single-layer bismuth oxyiodide supported on osmium(0001) by ML-r2SCAN+rVV10 -> unrelaxed work of separation 0.67 J/m²